These calculated values have been blurred a little, so none is exact.

For tetragonal InGaP₂(100) [zincblende (110)] grown on orthorhombic indium monosulfide (010), we find the approximate r2SCAN+rVV10 with HSE06 band edges conduction offset (film less substrate) to be about -0.20 eV.
If approximate r2SCAN+rVV10 with HSE06 band edges is used for Pnnm RuAs2(001) on P42/nmc HfO2(101), the resulting conduction offset (film less substrate) is about -1.00 eV.
Approximate r2SCAN+rVV10 with HSE06 band edges predicts the conduction offset (film less substrate) for tetragonal AlInP₂(100) [zincblende (110)] grown on monoclinic AlGa₃N₄(010) [wurtzite (11-20)] to be about -0.33 eV.
We consider cubic lead sulfide (111) grown on rhombohedral bismuth telluride (0001), for which the approximate r2SCAN+rVV10 with HSE06 band edges conduction offset (film less substrate) is 0.88 eV.
